Values estimated by a neural network for possibly hypothetical materials (not first-principles results)

| Crystal | Symmetry | Theory | Remark | Lead of parallel spins over the best other order [meV per magnetic atom] |
|---|---|---|---|---|
| TaCo3C | Pm-3m | ML-DFT-PBEsol | - | 11 |
| Al3Ni12B2W4 | P4/mmm | ML-optB86b-vdW | - | 1 |
| SrCuAg3O6 | Amm2 | ML-DFT (r2SCAN) | - | -3 |
| Fe5Nb2Si2O14 | P-1 | ML-r2SCAN+U+rVV10 | - | -11 |
| CaCr(PS4)2 | C2/m | ML-r2SCAN+U | - | 0 |
| NbCoPd2 | Pnma | ML-DFT (r2SCAN) | - | -51 |
| Mg4VS5 | P3m1 | ML-r2SCAN+rVV10 | - | -81 |
| FeMoBr8 | P21 | ML-r2SCAN+U+rVV10 | - | -9 |
| GdCdV2O6 | Cmmm | ML-DFT (r2SCAN) | - | -3 |
| ScMoCo2GeAs | P4/mmm | ML-r2SCAN+rVV10 | - | -3 |
| CsMnS2 | I-42d | ML-DFT (r2SCAN) | - | 0 |
| V2As | P42/mnm | ML-DFT (r2SCAN) | - | -7 |
| LiCeB12 | P4mm | ML-DFT (r2SCAN) | - | -4 |
| DyMo6Sn6 | P6/mmm | ML-DFT (r2SCAN) | 4f moments left out | -2 |
| Sc2IrIn8 | P4/mmm | ML-DFT (r2SCAN) | - | -3 |
| PtCo2Zn3 | Cmmm | ML-DFT (r2SCAN) | - | -14 |
| Tl2CuFeBi2Te6 | P-4m2 | ML-r2SCAN+rVV10 | - | -186 |
| La18Al6Ni4Ru11 | C2/m | ML-DFT (r2SCAN) | - | 0 |
| Ti2FeSi4Tc3 | I4/mmm | ML-DFT (r2SCAN) | - | -10 |
| Co5Be4Te | P4/nmm | ML-DFT (r2SCAN) | - | -8 |
| Zn2FeTe2Sb(PO4)6 | P1 | ML-r2SCAN+U | - | -2 |
| Ga4CoCr3 | I4/mmm | ML-DFT (r2SCAN) | - | -150 |
| Mg7Ni16ZrO32 | I-42m | ML-r2SCAN+U | - | 1 |
| Rh3Ti2V3O10 | P-1 | ML-hybrid DFT (HSE06) | - | -39 |